Compound & Space group & System & Functional & Result \\
\hline
orthorhombic Sc5TiPd6 & Immm & - & ML-DFT (r2SCAN) & estimated fundamental gap including spin–orbit effects 0.00 eV \\
Ba4Y6Fe5Pd34 & P63/mmc & - & ML-DFT (r2SCAN) & CIE L* 78.7 \\
tetragonal Ni9Cu2Ga & P4/mmm & - & ML-DFT (r2SCAN) & B 203 GPa \\
hexagonal Sc7Ga4 & P-6m2 & - & ML-DFT (r2SCAN) & absorptive part of the interband relative permittivity at 3 eV 9.6 \\
Ca2In3Au2 & C2/m & - & ML-DFT (r2SCAN) & absorptive part of the interband relative permittivity at 3 eV 8.2 \\
tetragonal Ti4Mn6Cr2Fe4Cu7Ir2 & P4/mmm & - & ML-DFT (r2SCAN) & longitudinal speed of sound 5.23 km/s \\
monoclinic Bi4GeS7 & C2/m & - & ML-HSE06+D3 & magnetization M 0.000 Bohr magnetons per atom \\
LiGaTe2 & I-42d & - & ML-r2SCAN+rVV10 & vibrational free energy at 200 K 0.5 meV atom⁻¹ \\
triclinic Zr3In2Sn6Te3Se18 & P-1 & - & ML-r2SCAN+rVV10 & volume per atom 28.1 A^3/atom \\
orthorhombic Lu7Ir2S2 & Imm2 & - & ML-DFT (r2SCAN) & R at the reflectance dip 33.7 % \\
triclinic Pu2Sc3Pb3O16 & P-1 & - & ML-DFT (r2SCAN) & calculated density 7.32 g/cc \\
monoclinic Cs3Tl3V10O28 & Cm & - & ML-r2SCAN+rVV10 shifted to the HSE06 gap & E_onset (direct absorption, α = 10/μm) 3.78 eV \\
orthorhombic K2SnAs2 & Ibam & (010) facet, from the bulk band edges & ML-hybrid DFT (HSE06) & CBM depth below vacuum 1.79 eV \\
tetragonal LaHf3As4 & I4/mmm & - & ML-DFT (r2SCAN) & minimum unscreened plasma energy over polarizations 3.97 eV \\
orthorhombic PdRh4Ir & Pmmm & - & ML-DFT (r2SCAN) & magnetization M 0.001 Bohr magnetons per atom \\
rhombohedral RhGeS3 & R-3 & - & ML-r2SCAN+rVV10 & first-moment Debye temperature 475 K \\
MoS2 (0001) [P63/mmc] grown on Ge (100) [Fd-3m] & - & - & ML-r2SCAN+rVV10 with HSE06 band edges & conduction-band edge of MoS2 above that of Ge -0.06 eV \\
tetragonal Rb2PbF4 & I4/mmm & - & ML-r2SCAN+U+rVV10 & c-axis hole effective mass 1.47 m₀ \\
orthorhombic La2Be5Zn3Cu7 & Cmm2 & - & ML-DFT (r2SCAN) & Young's modulus (Y) 122 GPa \\
Mo3As2 & R-3c & - & ML-DFT (r2SCAN) & bulk modulus divided by modulus of rigidity 2.38 \\
monoclinic Ag3Ga4 & C2/m & - & ML-DFT (r2SCAN) & resistivity–mean free path product along the worst axis 16.0 ×10⁻¹⁶ Ω m² \\
Ta3Ti3Ga6Pd4 & P63/mcm & - & ML-DFT (r2SCAN) & estimated fundamental gap including spin–orbit effects 0.00 eV \\
trigonal Sc2AlSiAu2 & P-3c1 & - & ML-DFT (r2SCAN) & C13 71 GPa \\
tetragonal Ge2Se5 & I41cd & - & ML-r2SCAN+SOC & valence-band spin-splitting energy 0.87 meV \\